Machine-learning estimates, not calculations

{"formula": "P21/m Nb2Se3(10-1) on P63/mmc Ru(0001)", "xc": "ML-predicted r2SCAN+rVV10", "work of separation W_sep [J/m^2]": 1.85}
{"formula": "Pnma PdSi(111) on P6/mmm LaZn5(10-10)", "xc": "ML-predicted r2SCAN+rVV10", "work of separation W_sep [J/m^2]": 2.93}
{"formula": "TaNi3(010) (Pmmn) on top of Ru(10-10) (P6_3/mmc)", "xc": "ML-predicted r2SCAN+rVV10", "work of separation W_sep [J/m^2]": 5.31}
{"formula": "ErAs(100) (Fm-3m) on top of Bi2MoO6(110) (Pca2_1)", "xc": "ML-predicted r2SCAN+rVV10", "remark": "this method failed a lab check: work of separation", "work of separation W_sep [J/m^2]": 1.07}
{"formula": "Pt(110) (Fm-3m) on top of NiSi2(110) (Fm-3m)", "xc": "ML-predicted r2SCAN+rVV10", "work of separation W_sep [J/m^2]": 4.5}
{"formula": "K2S3(010) (Cmc2_1) on top of GeO2(10-11) (P3_121)", "xc": "ML-predicted r2SCAN+rVV10", "work of separation W_sep [J/m^2]": 0.88}
{"formula": "ZrO2(001) (P4_2/nmc) on top of LaAsTe(001) (Pnma)", "xc": "ML-predicted r2SCAN+rVV10", "work of separation W_sep [J/m^2]": 0.85}
{"formula": "TaNi2(001) (I4/mmm) on top of InAs(100) (F-43m)", "xc": "ML-predicted r2SCAN+rVV10", "remark": "this method failed a lab check: work of separation", "work of separation W_sep [J/m^2]": 2.81}
{"formula": "Tm(0001) (P6_3/mmc) on top of Ni3S2(10-11) (R32)", "xc": "ML-predicted r2SCAN+rVV10", "work of separation W_sep [J/m^2]": 3.52}
{"formula": "SrS(100) (Fm-3m) on top of Na3OCl(110) (Pm-3m)", "xc": "ML-predicted r2SCAN+rVV10", "work of separation W_sep [J/m^2]": 0.53}
{"formula": "I4/mmm Ca4Sb2O(001) on P42/mnm ZnSb2O6(100)", "xc": "ML-predicted r2SCAN+rVV10", "work of separation W_sep [J/m^2]": 1.26}
{"formula": "Os(0001) (P6_3/mmc) on top of LuMg(111) (Pm-3m)", "xc": "ML-predicted r2SCAN+rVV10", "work of separation W_sep [J/m^2]": 3.82}
{"formula": "Ta(110) bonded to Ti-ended CaTiO3(010)", "xc": "ML-predicted r2SCAN+rVV10", "remark": "this method failed a lab check: a work of adhesion's change between two substrates", "work of separation W_sep [J/m^2]": 2.65}
{"formula": "CoSi(111) (P2_13) on top of RbCaF3(100) (Pm-3m)", "xc": "ML-predicted r2SCAN+rVV10", "remark": "this method failed a lab check: work of separation", "work of separation W_sep [J/m^2]": 0.88}
{"formula": "YB12(110) (Fm-3m) on top of HfIr3(110) (Pm-3m)", "xc": "ML-predicted r2SCAN+rVV10", "work of separation W_sep [J/m^2]": 5.27}
{"formula": "BaHI(001) (P4/nmm) on top of ZrSe2(0001) (P-3m1)", "xc": "ML-predicted r2SCAN+rVV10", "work of separation W_sep [J/m^2]": 0.2}
{"formula": "Im-3m Nb(111) on P-6m2 WC(10-10)", "xc": "ML-predicted r2SCAN+rVV10", "work of separation W_sep [J/m^2]": 4.7}
{"formula": "YbIn(100) (Pm-3m) on top of InGaN2(010) (Pmc2_1) [wurtzite (10-10)]", "xc": "ML-predicted r2SCAN+rVV10", "remark": "this method failed a lab check: work of separation", "work of separation W_sep [J/m^2]": 2.29}
{"formula": "FeAl6(001) (Cmcm) on top of CaPtO3(010) (Cmcm)", "xc": "ML-predicted r2SCAN+rVV10", "remark": "this method failed a lab check: work of separation", "work of separation W_sep [J/m^2]": 5.29}
{"formula": "Nb5Te4(110) (I4/m) on top of TiSi2(010) (Cmcm)", "xc": "ML-predicted r2SCAN+rVV10", "work of separation W_sep [J/m^2]": 1.84}
{"formula": "TmIn3(110) (Pm-3m) on top of Na2S(110) (Fm-3m)", "xc": "ML-predicted r2SCAN+rVV10", "remark": "this method failed a lab check: work of separation", "work of separation W_sep [J/m^2]": 1.16}
{"formula": "Mo3Al2C(100) (P4_132) on top of Ga2O3(10-11) (R-3c)", "xc": "ML-predicted r2SCAN+rVV10", "remark": "this method failed a lab check: work of separation", "work of separation W_sep [J/m^2]": 2.53}
{"formula": "NdSb(100) (Fm-3m) on top of CeO2(111) (Fm-3m)", "xc": "ML-predicted r2SCAN+rVV10", "remark": "this method failed a lab check: work of separation", "work of separation W_sep [J/m^2]": 1.17}
{"formula": "P63/mmc PdTe(10-10) on P63/mmc Ta2GaC(0001)", "xc": "ML-predicted r2SCAN+rVV10", "work of separation W_sep [J/m^2]": 3.26}